None of the values below was calculated or measured; each is a machine-learned estimate of what the named method would yield. Some random noise has been added.

Result for ZnO(101̄0) (wurtzite structure) coated with Re(0001), with F impurities at 7.0e14 cm⁻² at the boundary (remark: not checked against measurements), ML-r2SCAN level, relaxed separation energy per unit area: 0.8 J/m^2.
The table lists the ML-r2SCAN+rVV10 relaxed adhesion energy (work per area to split the interface, minimized over which surface keeps the impurity) for Os(0001) bonded to MoN(101̄0) (δ-MoN structure) with O at 11.6 atoms per nm² in between (remark: this method has passed no lab check, and failed one on pairs that react) as 1.8 J/m^2.
If you need the relaxed interfacial work of separation for the interface between Ir(001) and Li₂SiO₃(100) (lithium metasilicate structure) containing 2.7e14 atoms/cm² of Cl (remark: this method failed a lab check: a work of adhesion's change between two substrates), ML-r2SCAN+rVV10 gives 0.39 J/m^2.
With the ML-r2SCAN functional, the relaxed work of separation (impurity left on the energetically preferred surface) for In(101) on TiSi-terminated Ti₅Si₃(101̄1) (Mn5Si3 structure) with 10.7 atoms/nm² of F where the two meet (remark: not checked against measurements) works out to about 0.1 J/m^2.
Turning to Ni(001) on YF₃(111) (β-YF3 structure) with Ti at 13.4 atoms per nm² between them (remark: this method failed a lab check: a work of adhesion's change between two substrates), the ML-r2SCAN+rVV10 film-substrate work of separation (including relaxation, with the impurity remaining on the surface where it is more stable) amounts to 1.6 J/m^2.
The film-substrate work of separation (including relaxation, with the impurity remaining on the surface where it is more stable) that ML-r2SCAN+rVV10 assigns to MoSi₂(001) (molybdenum disilicide structure) covered first with Cl at a coverage of 3/4 ML and then with Re(0001) (remark: this method has passed no lab check, and failed one on pairs that react) is 1.1 J/m^2.
Note on the Au(001)-on-Pd₂Si(112̄1) (Fe2P structure) interface carrying 2.8e14 F atoms per square centimetre (remark: this method has passed no lab check, and failed one on pairs that react): separation energy per unit area (after relaxation, impurity kept on the side that minimizes the energy) with ML-r2SCAN+rVV10 is 2.02 J/m^2.
With ML-r2SCAN, the relaxed work of separation (cost per unit area of detaching the film, with the impurity on the more favourable face) for the Ir(001)/CaF₂(111) (fluorite structure) interface after the addition of N at an areal density of 6.9 nm^-2 (remark: not checked against measurements) is 0.0 J/m^2.
Next is B-terminated HfB₂(0001) (aluminium diboride structure) covered first with O at a coverage of 1/4 ML and then with Sc(0001) (remark: this method has passed no lab check, and failed one on pairs that react), where ML-r2SCAN+rVV10 puts the impurity-modified work of separation at 7.35 J/m^2.
Evaluating the relaxed adhesion energy (work per area to split the interface, minimized over which surface keeps the impurity) for the Ir(111)/RuO₂(101) (rutile structure) interface with 8.2e14 Cr atoms per square centimetre (remark: this method has passed no lab check, and failed one on pairs that react) with ML-r2SCAN+rVV10 gives about 3.41 J/m^2.
